{"formula": "interface of NaNbO3 with Na0.5K0.5NbO3 (substrate: LaScO3(001))", "xc": "an ML model of a dielectric-dependent hybrid+SOC", "remark": "this method failed a lab check", "valence band offset (NaNbO3 relative to K0.5Na0.5NbO3) [eV]": 0.0}
{"formula": "K0.5Ag0.5NbO3/BaTiO3 on PrScO3(001)", "xc": "an ML model of a dielectric-dependent hybrid+SOC", "remark": "this method failed a lab check", "valence band offset (K0.5Ag0.5NbO3 relative to BaTiO3) [eV]": 0.1}
{"formula": "interface of β-Ga0.75Al1.25O3 with β-Ga1.25Al0.75O3 (substrate: β-Al0.25In0.5Ga1.25O3(−201))", "xc": "an ML model of a dielectric-dependent hybrid+SOC", "remark": "this method failed a lab check", "valence band offset (β-Al1.25Ga0.75O3 relative to β-Al0.75Ga1.25O3) [eV]": -0.2}
{"formula": "interface of BiGaO3 with Sr0.5Pb0.5Sn0.75Ge0.25O3 (substrate: NaTaO3(001))", "xc": "an ML model of a dielectric-dependent hybrid+SOC", "remark": "this method failed a lab check", "valence band offset (BiGaO3 relative to Sr0.5Pb0.5Sn0.75Ge0.25O3) [eV]": 0.3}
{"formula": "PbZr0.25Sn0.75O3/AgTa0.25Sb0.75O3 on GdScO3(001)", "xc": "an ML model of a dielectric-dependent hybrid+SOC", "remark": "this method failed a lab check", "valence band offset (PbZr0.25Sn0.75O3 relative to AgTa0.25Sb0.75O3) [eV]": 0.1}
{"formula": "K0.5Ag0.5NbO3/SrZr0.25Ti0.75O3 on Ba0.5Pb0.5TiO3(001)", "xc": "an ML model of a dielectric-dependent hybrid+SOC", "remark": "this method failed a lab check", "valence band offset (K0.5Ag0.5NbO3 relative to SrZr0.25Ti0.75O3) [eV]": 0.4}
{"formula": "interface of β-In0.5Al1.5O3 with β-Ga1.75In0.25O3 (substrate: β-AlIn0.5Ga0.5O3(−201))", "xc": "an ML model of a dielectric-dependent hybrid+SOC", "remark": "this method failed a lab check", "valence band offset (β-Al1.5In0.5O3 relative to β-In0.25Ga1.75O3) [eV]": -0.2}
{"formula": "interface of PbGe0.75Ti0.25O3 with BiAlO3 (substrate: SrTiO3(001))", "xc": "an ML model of a dielectric-dependent hybrid+SOC", "remark": "this method failed a lab check", "valence band offset (PbTi0.25Ge0.75O3 relative to BiAlO3) [eV]": 0.3}
{"formula": "interface of Pb0.5Sr0.5ZrO3 with KSb0.5Ta0.5O3 (substrate: BiInO3(001))", "xc": "an ML model of a dielectric-dependent hybrid+SOC", "remark": "this method failed a lab check", "valence band offset (Sr0.5Pb0.5ZrO3 relative to KTa0.5Sb0.5O3) [eV]": 1.1}
{"formula": "interface of SrZrO3 with NaNbO3 (substrate: SrHf0.75Ti0.25O3(001))", "xc": "an ML model of a dielectric-dependent hybrid+SOC", "remark": "this method failed a lab check", "valence band offset (SrZrO3 relative to NaNbO3) [eV]": -0.7}
{"formula": "interface of CaZrO3 with K0.5Ag0.5Ta0.25Nb0.75O3 (substrate: BiScO3(001))", "xc": "an ML model of a dielectric-dependent hybrid+SOC", "remark": "this method failed a lab check", "valence band offset (CaZrO3 relative to K0.5Ag0.5Ta0.25Nb0.75O3) [eV]": -0.8}
{"formula": "interface of β-Ga2O3 with β-AlGaO3 (substrate: β-Al1.25Ga0.75O3(010))", "xc": "an ML model of a dielectric-dependent hybrid+SOC", "remark": "this method failed a lab check", "valence band offset (β-Ga2O3 relative to β-AlGaO3) [eV]": 0.0}
{"formula": "interface of BiGaO3 with LaSc0.5Al0.5O3 (substrate: BaTiO3(001))", "xc": "an ML model of a dielectric-dependent hybrid+SOC", "remark": "this method failed a lab check", "valence band offset (BiGaO3 relative to LaAl0.5Sc0.5O3) [eV]": 1.0}
{"formula": "interface of NaTaO3 with KNbO3 (substrate: SrTiO3(001))", "xc": "an ML model of a dielectric-dependent hybrid+SOC", "remark": "this method failed a lab check", "valence band offset (NaTaO3 relative to KNbO3) [eV]": -0.3}
{"formula": "interface of KTaO3 with KSb0.75Nb0.25O3 (substrate: SrZr0.5Ti0.5O3(001))", "xc": "an ML model of a dielectric-dependent hybrid+SOC", "remark": "this method failed a lab check", "valence band offset (KTaO3 relative to KNb0.25Sb0.75O3) [eV]": 0.2}
{"formula": "interface of β-Al0.25In0.25Ga1.5O3 with β-Ga1.75In0.25O3 (substrate: β-Al0.25Ga1.75O3(010))", "xc": "an ML model of a dielectric-dependent hybrid+SOC", "remark": "this method failed a lab check", "valence band offset (β-Al0.25In0.25Ga1.5O3 relative to β-In0.25Ga1.75O3) [eV]": 0.0}
{"formula": "interface of LaIn0.25Sc0.75O3 with LaScO3 (substrate: K0.5Na0.5NbO3(001))", "xc": "an ML model of a dielectric-dependent hybrid+SOC", "remark": "this method failed a lab check", "valence band offset (LaSc0.75In0.25O3 relative to LaScO3) [eV]": 0.0}
{"formula": "interface of PbSn0.25Zr0.75O3 with Sr0.5Ba0.5HfO3 (substrate: Ba0.5Ca0.5HfO3(001))", "xc": "an ML model of a dielectric-dependent hybrid+SOC", "remark": "this method failed a lab check", "valence band offset (PbZr0.75Sn0.25O3 relative to Ba0.5Sr0.5HfO3) [eV]": 1.1}
{"formula": "β-Al0.5In0.25Ga1.25O3/β-AlGaO3 on β-Al1.25In0.5Ga0.25O3(010)", "xc": "an ML model of a dielectric-dependent hybrid+SOC", "remark": "this method failed a lab check", "valence band offset (β-Al0.5In0.25Ga1.25O3 relative to β-AlGaO3) [eV]": 0.1}
{"formula": "interface of CaTi0.5Sn0.5O3 with CaSnO3 (substrate: SrTiO3(001))", "xc": "an ML model of a dielectric-dependent hybrid+SOC", "remark": "this method failed a lab check", "valence band offset (CaSn0.5Ti0.5O3 relative to CaSnO3) [eV]": 0.4}
{"formula": "interface of Ca0.5Sr0.5SnO3 with Y0.5Bi0.5Sc0.25Lu0.75O3 (substrate: SmLuO3(001))", "xc": "an ML model of a dielectric-dependent hybrid+SOC", "remark": "this method failed a lab check", "valence band offset (Sr0.5Ca0.5SnO3 relative to Y0.5Bi0.5Sc0.25Lu0.75O3) [eV]": -1.7}
{"formula": "interface of β-AlGaO3 with β-Ga2O3 (substrate: β-InScO3(001))", "xc": "an ML model of a dielectric-dependent hybrid+SOC", "remark": "this method failed a lab check", "valence band offset (β-AlGaO3 relative to β-Ga2O3) [eV]": -0.1}
{"formula": "interface of SrSnO3 with LaY0.5Al0.5O3 (substrate: BaSn0.5Ge0.5O3(001))", "xc": "an ML model of a dielectric-dependent hybrid+SOC", "remark": "this method failed a lab check", "valence band offset (SrSnO3 relative to LaAl0.5Y0.5O3) [eV]": -0.7}
{"formula": "interface of SrTi0.75Sn0.25O3 with NaSbO3 (substrate: CaZr0.75Hf0.25O3(001))", "xc": "an ML model of a dielectric-dependent hybrid+SOC", "remark": "this method failed a lab check", "valence band offset (SrSn0.25Ti0.75O3 relative to NaSbO3) [eV]": 0.6}
{"formula": "NaSbO3/CaHfO3 on YInO3(001)", "xc": "an ML model of a dielectric-dependent hybrid+SOC", "remark": "this method failed a lab check", "valence band offset (NaSbO3 relative to CaHfO3) [eV]": -0.3}
{"formula": "β-Al1.5In0.25Ga0.25O3/β-Al0.25In0.25Ga1.5O3 on β-Al0.25Ga1.75O3(010)", "xc": "an ML model of a dielectric-dependent hybrid+SOC", "remark": "this method failed a lab check", "valence band offset (β-Al1.5In0.25Ga0.25O3 relative to β-Al0.25In0.25Ga1.5O3) [eV]": -0.2}
{"formula": "interface of β-Ga1.75In0.25O3 with β-Al1.25In0.25Ga0.5O3 (substrate: β-Al0.75Ga1.25O3(−201))", "xc": "an ML model of a dielectric-dependent hybrid+SOC", "remark": "this method failed a lab check", "valence band offset (β-In0.25Ga1.75O3 relative to β-Al1.25In0.25Ga0.5O3) [eV]": 0.3}
{"formula": "β-AlGaO3/β-Al0.5In0.25Ga1.25O3 on β-Al0.5Ga1.5O3(−201)", "xc": "an ML model of a dielectric-dependent hybrid+SOC", "remark": "this method failed a lab check", "valence band offset (β-AlGaO3 relative to β-Al0.5In0.25Ga1.25O3) [eV]": -0.4}
{"formula": "interface of LaLu0.25Sc0.75O3 with KSb0.75Nb0.25O3 (substrate: SrTiO3(001))", "xc": "an ML model of a dielectric-dependent hybrid+SOC", "remark": "this method failed a lab check", "valence band offset (LaSc0.75Lu0.25O3 relative to KNb0.25Sb0.75O3) [eV]": 1.0}
{"formula": "β-Al0.5In0.25Ga1.25O3/β-Al1.25In0.25Ga0.5O3 on β-AlGaO3(010)", "xc": "an ML model of a dielectric-dependent hybrid+SOC", "remark": "this method failed a lab check", "valence band offset (β-Al0.5In0.25Ga1.25O3 relative to β-Al1.25In0.25Ga0.5O3) [eV]": 0.3}
{"formula": "β-Al0.5In0.25Ga1.25O3/β-Al1.5In0.5O3 on β-Ga2O3(−201)", "xc": "an ML model of a dielectric-dependent hybrid+SOC", "remark": "this method failed a lab check", "valence band offset (β-Al0.5In0.25Ga1.25O3 relative to β-Al1.5In0.5O3) [eV]": 0.2}
{"formula": "interface of BaSnO3 with KTaO3 (substrate: CaSnO3(001))", "xc": "an ML model of a dielectric-dependent hybrid+SOC", "remark": "this method failed a lab check", "valence band offset (BaSnO3 relative to KTaO3) [eV]": -0.3}